Learned estimates of DFT results for real and hypothetical materials (not first-principles results):

amorphous Nb44Al27Hf25Ba4 oxide | ML-r2SCAN+rVV10 (remark: a learned potential made the glass) | E: 102 GPa
amorphous Fe92Si8 oxide | ML-r2SCAN+rVV10 (remark: a learned potential made the glass) | E: 97 GPa
Ge–Si–Te–O glass (16.3 at.% Ge, 15 at.% Si, 2 at.% Te and 66.7 at.% O) | ML-r2SCAN+rVV10 (remark: a learned potential made the glass) | E: 54 GPa
Y–Ta–O–N glass (29.9 at.% Y, 10.5 at.% Ta, 37 at.% O and 22.7 at.% N) | ML-r2SCAN+rVV10 (remark: a learned potential made the glass) | E: 113 GPa